Rough figures, taken from calculations and perturbed at random

{"compound": "ferroelectric orthorhombic HfO2", "system": "(v_Hf–v_O) defect complex", "method": "approximate DFT-HSE06", "remark": "the host may rearrange around v_Hf–v_O(+2); a lower state of v_Hf–v_O(+2) may be missing; the host may rearrange around v_Hf–v_O(+1)", "(2+/+) level relative to the valence band maximum [eV]": 0.94}